These calculated values have been blurred a little, so none is exact

Formula; Space group; Case; Method; Remark; Result
4H-silicon carbide; P6₃mc; N–H defect pair (Nᵢ–Hᵢ); approximate HSE; N_i can rearrange into a lower defect; E_bind (neutral defects, > 0 is attractive) 3.66 eV
α-quartz SiO2; P3221; C on Si's site next to interstitial O; approximate HSE; -; E_bind (C_Si⁰ + Oᵢ⁰ -> (C_Si-Oᵢ)⁰, > 0 is attractive) 1 eV
m-hafnia; -; Ta–Si defect pair (Ta_Hf–Si_Hf); approximate HSE; -; E_bind (Si_Hf⁻¹ + Ta_Hf⁰ -> (Si_Hf-Ta_Hf)⁻¹, > 0 is attractive) 0.28 eV
HfZrO4; Pc; Sc on Hf's site next to W on Hf's site, an ordered alloy; approximate HSE; -; E_bind (Sc_Hf⁻¹ + W_Hf⁺² -> (Sc_Hf-W_Hf)⁺¹, > 0 is attractive) 0.43 eV
monoclinic ZrO2; P21/c; C on O's site next to N on O's site; approximate HSE; a level of C_O–N_O may be missing; E_bind (C_O⁻² + N_O⁻¹ -> (C_O-N_O)⁻³, > 0 is attractive) -0.32 eV
wurtzite GaN; P63mc; F on N's site next to Zn on Ga's site; approximate HSE; -; E_bind (Fermi level at the valence band maximum, > 0 is attractive) 1.21 eV
silicon-I; -; vacancy–Ga defect pair (Vac_Si–Ga_Si); approximate HSE; -; E_bind (Ga_Si⁻¹ + Vac_Si⁺¹ -> (Ga_Si-Vac_Si)⁰, > 0 is attractive) 1.5 eV
θ-Al2O3; C2/m; Si on Al's site next to Si on Al's site; approximate HSE; -; E_bind (Fermi level at the conduction band minimum, > 0 is attractive) 1.73 eV